Machine-learning estimates, not calculations

crystal  functional  remark  interfacial work of separation [J m-2]
P-31c Ti6O(10-10) with an I4/mcm W5Si3(100) overlayer  surrogate r2SCAN+rVV10  -  5.2
Fd-3m ZrW2(110) on C2/m NbTe2(10-1)  surrogate r2SCAN+rVV10  -  2.3
Pm-3m PdCu3(100) with a Pm-3m ZrRu(100) overlayer  surrogate r2SCAN+rVV10  -  3.9
Fm-3m Ba2MgWO6(100) with a P-4m2 Ga2AsP(001) [zincblende (100)] overlayer  surrogate r2SCAN+rVV10  -  1.5
Pnma MoO3(100) on F-43m NbRuSb(110)  surrogate r2SCAN+rVV10  -  2.1
Pm-3m TiRe(111) on R-3m Bi2Te3(0001)  surrogate r2SCAN+rVV10  this method failed a lab check: work of separation  2.6
R-3m PtCoO2(0001) with a Pnma ZrGe(010) overlayer  surrogate r2SCAN+rVV10  -  5.4
Fm-3m RbBr(100) with an I4_1/a SrWO4(101) overlayer  surrogate r2SCAN+rVV10  -  0.4
Pm-3m TbHg(100) with a P6_3/mmc Dy(0001) overlayer  surrogate r2SCAN+rVV10  -  2.2
Al3Sc(111) on TaC(001) (rock salt structure)  surrogate r2SCAN+rVV10  this method has passed no lab check, and failed one on pairs that react  1.9
P6/mmm YB2(10-11) on P4/mbm KAlF4(001)  surrogate r2SCAN+rVV10  this method failed a lab check: work of separation  0.3
I4/m Ba2CaWO6(110) with a Fm-3m NbN(100) overlayer  surrogate r2SCAN+rVV10  this method failed a lab check: work of separation  2.1